formula & symmetry & system & functional & median phonon group velocity (heat-carrying modes) [km/s] \\
\hline
Cu$_2$MoO$_{12}$Sr$_4$W & P4/m & at 300 K & ML-DFT (r2SCAN) & 2.60 \\
SbTeS2 & P1 & at 300 K & ML-r2SCAN+rVV10 & 1.27 \\
Ga$_2$P$_4$Sr$_3$ & C2/c & at 300 K & ML-r2SCAN+rVV10 & 2.65 \\
SrCa3Si2 & Pmc21 & at 300 K & ML-DFT (r2SCAN) & 2.61 \\
SrMg2Al2N4 & Cm & at 300 K & ML-DFT (r2SCAN) & 4.21 \\
InNaO$_7$P$_2$ & P2$_1$/c & at 300 K & ML-DFT (r2SCAN) & 2.71 \\
C7H12O4 & C2 & at 300 K & ML-DFT (r2SCAN) & 2.42 \\
Na$_3$Sb & P6$_3$/mmc & at 300 K & ML-DFT (r2SCAN) & 2.02 \\